{"compound": "Na4Ni3F10", "space_group": "I4/mmm", "method": "ML-r2SCAN+U", "largest sphere-integrated spin magnetisation [μ_B]": 1.74}
{"compound": "Ir2 Y5", "space_group": "C2/c", "method": "ML-DFT-r2SCAN", "largest sphere-integrated spin magnetisation [μ_B]": 0.10}